amorphous P56Ni44 by ML-r²SCAN (remark: a learned potential made the glass) → dens. 5.2 g/cm3
HfSiO4 (100) (I41/amd) on top of In2O3 (110) (Ia-3) by ML-r2SCAN+rVV10 with HSE06 band edges → valence band offset (film relative to the substrate) -0.6 eV
Cu (Fm-3m), dilute Te solute by ML-r²SCAN → solution energy E_sol (elemental solute reference) 1.3 eV
TiCo3Ag3Pt2O12 (Imma, orthorhombic), point defect Mn_Co by ML-r2SCAN with HSE06 band edges (remark: further charges may be stable) → (0/+) thermodynamic transition level above the valence band edge 1.3 eV